amorphous Al$_2$O$_3$ with a Ti$_3$Fe metal gate by ML-r²SCAN (remark: a learned potential made the glass) -> unrelaxed work of separation 3.6 J/m²
SrCaV2Se4O2 (space group P4mm) by ML-r²SCAN -> predicted band gap 0.0 eV
Ca$_2$Sb$_2$O$_2$Se$_3$ (space group C2/m), (100) surface plane, from the bulk band edges by ML-HSE06 -> ionization potential 4.3 eV
amorphous Ge25Se37Te38 by ML-HSE06 (remark: a learned potential made the glass) -> predicted gap without tail states 1.7 eV
Ag$_2$CdSnTe$_3$S (space group Cm), hydrogen interstitial (H$_\text{i}$) by ML-HSE06 (remark: further charges may be stable) -> transition level above valence band (+1/0) 0.7 eV
amorphous Fe$_{0.62}$Cu$_{0.19}$Ta$_{0.19}$ alloy by ML-r²SCAN (remark: a learned potential made the glass) -> formation energy 0.2 eV/atom
BaTa$_2$V$_2$O$_{11}$ (space group R$\bar{3}$m) by ML-r²SCAN -> bulk modulus 85 GPa
La2SbS (space group P63/mmc) by ML-GGA-PBEsol -> predicted band gap 0.0 eV
Rb2CaThTe4 (space group P2/m) by ML-r2SCAN and r2SCAN+rVV10 -> static dielectric constant 11
fluorite-type BaF$_2$(110) covered by Os(0001) by ML-r2SCAN+rVV10 (remark: this method failed a lab check) -> work of separation 0.5 J/m²
SrSc$_2$As$_2$O$_7$ (space group R32) by ML-r²SCAN -> electronic permittivity 3.1
GaAs/In0.6875Al0.3125P on In0.9375Ga0.0625P(001) by ML-HSE06 + SOC (remark: this method failed a lab check) -> electron barrier from the first layer into the second 0.5 eV